Estimated by a model fitted to DFT

At the estimated r²SCAN+rVV10 level, Al(001) on Nb2C(01−11) (anti-CdI2 structure) (remark: this method has passed no lab check, and failed one on pairs that react) shows a work of separation of 3.16 J/m².
At the estimated r²SCAN+rVV10 level, MnPt(101) deposited on SrTl(100) shows a work of separation of 2.09 J/m².